Estimates from a network trained on simulations for known or invented materials.

Compound; Symmetry; Method; Result
monolayer MoS2 on Zr(0001); -; ML-r²SCAN+rVV10; unrelaxed work of separation 3.0 J/m²
La2InScO6; P2_1/c, monoclinic; ML-DFT (r2SCAN); hole mass 2.0 m_e